Estimates for ideal, clean interfaces

| Compound | Method | Remark | Work of separation [J/m²] |
|---|---|---|---|
| Rh(111) on a LiCl(110) (rock salt structure) substrate | ML-predicted r2SCAN+rVV10 | this method failed a lab check: a work of adhesion's change between two substrates | 0.66 |
| SnSe(100) (Pnma) with a cubic ZrRu(100) overlayer | ML-predicted r2SCAN+rVV10 | this method failed a lab check: work of separation | 2.61 |
| Pm-3m PrHg(110) on Pmc21 AlInN2(010) [wurtzite (10-10)] | ML-predicted r2SCAN+rVV10 | this method failed a lab check: work of separation | 2.51 |
| cubic ZnAl2O4(110) with a hexagonal Sc5Si3(10-10) overlayer | ML-predicted r2SCAN+rVV10 | this method failed a lab check: work of separation | 2.48 |
| cubic CdTe(110) with an orthorhombic SrZnO2(100) overlayer | ML-predicted r2SCAN+rVV10 | - | 0.49 |
| orthorhombic Ag2SO4(001) with a trigonal Ti2O(0001) overlayer | ML-predicted r2SCAN+rVV10 | this method failed a lab check: work of separation | 3.18 |
| orthorhombic FeAl6(100) with an A15 Cr3Si(110) overlayer | ML-predicted r2SCAN+rVV10 | - | 4.63 |
| cubic AlAs(111)A with a TiSi2(001) (Fddd) overlayer | ML-predicted r2SCAN+rVV10 | this method failed a lab check: work of separation | 1.54 |
| W(110) on a MoSi2(001) (molybdenum disilicide structure) substrate | ML-predicted r2SCAN+rVV10 | this method has passed no lab check, and failed one on pairs that react | 4.83 |
| hexagonal MgTe(11-20) with a C49 ZrSi2(010) overlayer | ML-predicted r2SCAN+rVV10 | this method failed a lab check: work of separation | 1.1 |
| Pm-3m MgAg(100) on I4/mmm In(101) | ML-predicted r2SCAN+rVV10 | - | 1.55 |
| cubic GaN(110) with a B2 VTc(111) overlayer | ML-predicted r2SCAN+rVV10 | this method failed a lab check: work of separation | 3.12 |
| stannite Cu2CdGeTe4(001) with a bcc Mo(110) overlayer | ML-predicted r2SCAN+rVV10 | this method failed a lab check: work of separation | 2.55 |
| cubic AlAs(110) with a tetragonal La2Pd2O5(100) overlayer | ML-predicted r2SCAN+rVV10 | - | 1.52 |
| cubic AuZn(111) with a WC-type MoP(10-10) overlayer | ML-predicted r2SCAN+rVV10 | - | 1.82 |
| Zr(0001) on a CaF2(110) (fluorite structure) substrate | ML-predicted r2SCAN+rVV10 | this method failed a lab check: a work of adhesion's change between two substrates | 1.05 |